Estimates from a network trained on simulations for known or invented materials

Calculations on intermetallic BaY4Ag5 [No. 123] with ML-r2SCAN yield a bulk elastic modulus of 57 GPa.

Calculations on ZnSe(110) contacted by Ta2C(0001) with ML-r2SCAN+rVV10 with HSE06 band edges (remark: this method failed a lab check) yield an electron injection barrier of 0.16 eV.

Calculations on intermetallic Ba5Al5Sn [No. 187] with ML-r2SCAN yield a predicted bandgap of 0.00 eV.

With ML-HSE06, we obtain for Sc2SO6(101) surface [No. 136] (from the bulk band edges) an ionization potential (IP) of 7.80 eV.